Surrogate-model predictions

1. monoclinic HfO2, nearest-neighbor pair of Ca at a Hf site and Ca on the Hf site: surrogate HSE06 complex binding energy, Ca_Hf(0) + Ca_Hf(0) + h⁺ → Ca_Hf–Ca_Hf(+1) 0.81 eV
2. wurtzite GaN, single B atom replacing Ga in the first coordination shell of Ba on the Ga sublattice: ML-HSE06 binding energy (positive if they attract) (B_Ga(0) + Ba_Ga(+1) → B_Ga–Ba_Ga(+1)) 1.22 eV
3. Hf0.5Zr0.5O2 in hafnia's polar orthorhombic form, with Hf and Zr in alternate (001) planes, O on Hf's site next to Sc on Zr's site: ML-estimated HSE06 binding energy (positive if they attract) (between neutral defects) 1.16 eV
4. InGaZnO4 [P2/m], phosphorus replacing an indium atom beside lutetium replacing an indium atom, an ordered alloy: ML-estimated HSE06 Fermi-level-dependent binding energy at the conduction band's bottom 0.3 eV
5. diamond-cubic Ge [Fd-3m], interstitial Cr next to interstitial Ge: ML-HSE06 binding energy in the neutral charge state 1.4 eV
6. quartz-type GeO2, first-neighbour pair formed by the Cu interstitial and a vacancy on the Ge sublattice: surrogate HSE06 complex binding energy, v_Ge(-2) + Cu_i(+1) → v_Ge–Cu_i(-1) 3.95 eV
7. alpha-Al2O3, complex of sodium in place of one aluminum atom and a lithium interstitial: estimated HSE06 energy gain upon Na_Al(-1) + Li_i(+1) → Na_Al–Li_i(0) 0.91 eV
8. α-quartz SiO2, O at an interstitial site adjacent to a single P atom replacing O: ML-HSE06 complex binding energy for total charge +3 5.05 eV
9. diamond cubic Si [Fd-3m], single O atom replacing Si and Zn on the Si sublattice on neighbouring sites: ML-HSE06 binding energy of the 0 complex 2.76 eV
10. bulk 2H-MoS2, Sc atom occupying a Mo site beside a Re_Mo substitution: ML-estimated HSE06 energy gain upon Re_Mo(+1) + Sc_Mo(-2) → Re_Mo–Sc_Mo(-1) 0.93 eV
11. zinc-blende InP, As on In's site next to interstitial O: ML-predicted HSE06 charge-neutral pair binding energy 0.45 eV
12. fluorite CeO2, P atom occupying a Ce site next to a Sc atom occupying a Ce site: surrogate HSE06 binding energy of the 0 complex 0.57 eV
13. zinc-blende ZnS [F-43m], Fe at a site normally held by Zn paired with the Zn monovacancy at nearest-neighbour distance: estimated HSE06 binding energy (Fermi level at the valence band's top) 0.17 eV
14. monoclinic ZrO2 [P21/c], C at a Zr site paired with a Ga_Zr substitution: ML-HSE06 complex binding energy with E_F at the conduction band's bottom -0.04 eV
15. bixbyite In2O3 [Ia-3], Be on In's site next to interstitial O: estimated HSE06 binding energy for E_F pinned at the host's own trapped hole's level 0.87 eV
16. wurtzite AlN, Nb-on-Al substitution next to Zr occupying one Al site: ML-HSE06 defect-pair binding energy for Nb_Al(0) + Zr_Al(-1) → Nb_Al–Zr_Al(-1) 1.45 eV